Neural-network predictions for real and hypothetical materials (not simulated directly)

Task: estimate the ML-r2SCAN meta-GGA result for Ti₃NbO₇N (Cm, no. 8).
Answer: mean lattice thermal conductivity with one isotope of each element at 300 K by the Boltzmann equation in r2SCAN 5.2 W/(m K)

Q: What does ML-r2SCAN meta-GGA give for Bi24Ta2O41 (P222)?
A: The energy of formation is -1.47 eV per atom.